Provenance: each value below was estimated by a machine-learned model emulating the named method, and none was calculated or measured. Some random noise has been added.

[ML-estimated DFT (r2SCAN)] The bulk-to-interface transfer energy (dopant energy at the best interface site minus that in the semiconductor) for an extra Ru atom between lattice sites at the junction of VRh and Ge (100) (remark: an idealized interface) is about -1.47 eV.
The ML-estimated DFT (r2SCAN) data give the interface segregation energy (lowest-energy interface site minus semiconductor bulk site) for interstitial Zr located at the SiGe (110)/W boundary (remark: an idealized interface) as -2.7 eV.
Going by ML-estimated DFT (r2SCAN), the solute segregation energy (energy with the dopant at its preferred interface site less that with it in the semiconductor) for one B atom in place of a host Si atom where Mo meets SiGe (100) (remark: an idealized interface) should be -0.83 eV.
Within ML-estimated DFT (r2SCAN), the dopant segregation energy (best interface site relative to the semiconductor interior, negative if the interface is preferred) for the amorphous SnO<sub>2</sub>/Si (100) heterointerface hosting interstitial Ni (remark: an idealized interface; a learned potential made the glass) comes to -0.1 eV.
Based on ML-estimated DFT (r2SCAN), the interface segregation energy (referenced to the dopant inside the semiconductor, negative if the best interface site attracts it) for substitutional P on the Si site at the Si (100) face beneath a layer of RuZn<sub>3</sub> (remark: an idealized interface) is estimated at -0.6 eV.
ML-estimated DFT (r2SCAN) predicts the dopant segregation energy (positive if the dopant prefers the semiconductor interior to every interface site) for a single S interstitial sitting between the Pt film and the Si (100) surface (remark: an idealized interface) to be -2.74 eV.
If you need the best-site segregation energy for interstitial Ti at the interface that Si (100) forms with PdAs<sub>2</sub> (remark: an idealized interface), ML-estimated DFT (r2SCAN) gives about -2.45 eV.
For a system consisting of interstitial Zr sitting between the Lu film and the SiGe (100) surface (remark: an idealized interface), the ML-estimated DFT (r2SCAN) minimum segregation energy (interface minus semiconductor interior, at the most favourable site) is -1.4 eV.
Estimated solute segregation energy (energy with the dopant at its preferred interface site less that with it in the semiconductor) for B substituting for Ge placed at the amorphous PrYO<sub>3</sub>-on-Ge (100) interface (remark: an idealized interface; a learned potential made the glass) (ML-estimated DFT (r2SCAN)): -2.2 eV.
For the interface segregation energy (referenced to the dopant inside the semiconductor, negative if the best interface site attracts it) of an interstitial Sc atom at the interface of Si (110) with an overlayer of Mo<sub>3</sub>Si (A15) (remark: an idealized interface), ML-estimated DFT (r2SCAN) yields about -2.8 eV.
The ML-estimated DFT (r2SCAN) number for the segregation energy (energy change on moving the dopant from inside the semiconductor to its most stable interface site) of a single C interstitial at the boundary between Si (111) and a film of PtIn<sub>2</sub> (remark: an idealized interface) is -2.14 eV.
Based on ML-estimated DFT (r2SCAN), the interface segregation energy (lowest-energy interface site minus semiconductor bulk site) for the N_Ge substitutional defect at an interface site in the Cr/Ge (111) stack (remark: an idealized interface) is estimated at -3.6 eV.
ML-estimated DFT (r2SCAN) predicts the segregation energy (dopant energy at the best interface site minus that inside the semiconductor) for the Ti<sub>5</sub>Sn<sub>3</sub>/Si (111) heterointerface hosting Se occupying one Si site (remark: an idealized interface) to be -2.6 eV.
The ML-estimated DFT (r2SCAN) prediction for the interfacial segregation energy (energy at the preferred interface site, taking the semiconductor interior as zero) of F at an interstitial site at an interface site in the Hf (hcp)/SiGe (100) stack (remark: an idealized interface) is -1.5 eV.
